{"formula": "potassium carbide (K₂C₂)", "sg": "I4₁/acd", "xc": "ML-r²SCAN", "static permittivity": 6.19}
{"formula": "MgBeS₂", "sg": "I4̄2d", "xc": "ML-r²SCAN", "static permittivity": 7.1}